Estimates, from a fitted model

For each compound: ML-estimated work function [eV]; ML-estimated hardness [GPa]; ML-estimated Young's modulus [GPa]; ML-estimated formation energy [eV/atom]
Fe3BiSe3 = 4.6, 2.10, 54, -0.33
SrAs2O7 = 5.6, 4.91, 137, -1.93
Cu2HN2 = 4.7, 3.56, 65, 0.31
CaZnTeO5 = 5.2, 5.7, 131, -2.01